Estimates for ideal, clean interfaces

fcc Cu(111) with a FeB-type TiB(101) overlayer was studied in surrogate r²SCAN+rVV10, where its work of separation equals 3.63 J/m².

Within surrogate r²SCAN+rVV10, P4/mmm NbIr(110) on Fm-3m CaF2(110) (remark: this method failed a lab check: work of separation) is found to have a work of separation of 1.28 J/m².